compound; symmetry; system; method; valence band maximum below the vacuum level [eV]
Cs2LiCeCl6; Fm-3m; (331) surface plane, from the bulk band edges; ML-HSE06; 6.4
Ra2AlSbO6; Aem2; (100) surface plane, from the bulk band edges; ML-r2SCAN; 4.3